Within ML-DFT-r2SCAN, a (001) slab of Si2BP (#115) is found to have a work function Φ of 5.08 eV.
A (111) slab of RhIn (#221) was studied in ML-DFT-r2SCAN, where its work function Φ equals 4.50 eV.
The (210) surface of CaPd2Au (Pmma) was studied in ML-DFT-r2SCAN, where its work function Φ equals 3.84 eV.
Within ML-DFT-r2SCAN, the (11-22) surface of Nb24Fe4CuAu3 (P-3m1) is found to have a work function Φ of 3.92 eV.
A (001) slab of Tb2ScSiB3 (#8) was studied in ML-DFT-r2SCAN, where its work function Φ equals 3.26 eV.
A (012) slab of Y2PtGe (#11) was studied in ML-DFT-PBEsol, where its work function Φ equals 3.76 eV.
A (10-12) slab of MgZn2-type GdOs2 was studied in ML-DFT-r2SCAN, where its work function Φ equals 3.57 eV.
Within ML-DFT-r2SCAN, a (100) slab of Tb2Au2Sn (#127) is found to have a work function Φ of 4.16 eV.